Machine-learning estimates, not calculations

Fm-3m LaSe(100) on I4/mmm TiAl3(101) by estimated r2SCAN+rVV10 → work of separation 1.38 J/m²
Pnma ZrGe(001)/P2<sub>1</sub>/m ZrTe<sub>3</sub>(001) by estimated r2SCAN+rVV10 → work of separation 0.96 J/m²
P6/mmm ScB<sub>2</sub>(11-20)/I4/mmm SrGa<sub>4</sub>(103) by estimated r2SCAN+rVV10 → work of separation 2.31 J/m²
Im-3m K(111)/Fd-3m YNi<sub>2</sub>(111) by estimated r2SCAN+rVV10 → work of separation 0.83 J/m²
R-3m Ba<sub>2</sub>PCl(10-14)/F-43m TbNiSb(110) by estimated r2SCAN+rVV10 → work of separation 1.05 J/m²
F-43m ZnS(110)/P2<sub>1</sub>/m ZrS<sub>3</sub>(001) by estimated r2SCAN+rVV10 → work of separation 0.29 J/m²
Pt(111)/N-terminated TaN(11−21) (ε-TaN structure) interface by estimated r2SCAN+rVV10 (remark: this method has passed no lab check, and failed one on pairs that react) → work of separation 3.3 J/m²
Pm-3m NiAl(110)/P2<sub>1</sub>/m Ta<sub>2</sub>Se<sub>3</sub>(10-1) by estimated r2SCAN+rVV10 → work of separation 0.74 J/m²
P6<sub>3</sub>/mmc C(0001)/P-3c1 Mg<sub>4</sub>Nb<sub>2</sub>O<sub>9</sub>(0001) by estimated r2SCAN+rVV10 (remark: this method failed a lab check: work of separation) → work of separation 0.2 J/m²
Im-3m Mo(100)/Fm-3m Pb(100) by estimated r2SCAN+rVV10 → work of separation 2.68 J/m²
K(110)/Nb<sub>2</sub>C(0001) (anti-CdI2 structure) interface by estimated r2SCAN+rVV10 (remark: this method has passed no lab check, and failed one on pairs that react) → work of separation 0.97 J/m²
I4/m Nb<sub>4</sub>N<sub>5</sub>(100)/P-6m2 LiPd(10-11) by estimated r2SCAN+rVV10 → work of separation 1.96 J/m²
P6<sub>3</sub>/mmc Mg(0001)/R-3m GaGeTe(0001) by estimated r2SCAN+rVV10 (remark: this method failed a lab check: work of separation) → work of separation 0.27 J/m²
Pm-3m FeNi3(111) on P63/mmc Ru(0001) by estimated r2SCAN+rVV10 → work of separation 4.76 J/m²
I4<sub>1</sub>/amd Mo<sub>2</sub>N(100)/P4mm BaTiO<sub>3</sub>(210) by estimated r2SCAN+rVV10 (remark: this method failed a lab check: work of separation) → work of separation 1.97 J/m²
P6<sub>3</sub>22 Ni<sub>3</sub>N(0001)/Fd-3m Ge(111) by estimated r2SCAN+rVV10 (remark: this method failed a lab check: work of separation) → work of separation 3.04 J/m²
Fm-3m Cu(100)/Fd-3m PrMg<sub>2</sub>(111) by estimated r2SCAN+rVV10 → work of separation 2.35 J/m²
Fm-3m YSe(100)/P2<sub>1</sub>/c Pd<sub>7</sub>Se<sub>2</sub>(001) by estimated r2SCAN+rVV10 → work of separation 2.39 J/m²
Ru(0001) on TaN-ended Ta2N(10−11) (ε-Fe2N structure) by estimated r2SCAN+rVV10 (remark: this method has passed no lab check, and failed one on pairs that react) → work of separation 3.67 J/m²
Fm-3m Co(111)/Pm-3m NdZn(100) by estimated r2SCAN+rVV10 → work of separation 3.2 J/m²
R-3m RbSmO<sub>2</sub>(0001)/P2<sub>1</sub>2<sub>1</sub>2<sub>1</sub> BeO<sub>2</sub>H<sub>2</sub>(011) by estimated r2SCAN+rVV10 → work of separation 0.24 J/m²
Fm-3m Au(100)/P2<sub>1</sub>/c SrBiO<sub>3</sub>(010) by estimated r2SCAN+rVV10 (remark: this method failed a lab check: work of separation) → work of separation 1.25 J/m²
Pmmn Cu3Al(001) on I41/amd Mg2NF(001) by estimated r2SCAN+rVV10 (remark: this method failed a lab check: work of separation) → work of separation 1.31 J/m²
P4<sub>1</sub>32 Mo<sub>3</sub>Al<sub>2</sub>C(100)/I4/mmm Ba<sub>3</sub>In<sub>2</sub>O<sub>6</sub>(001) by estimated r2SCAN+rVV10 (remark: this method failed a lab check: work of separation) → work of separation 1.46 J/m²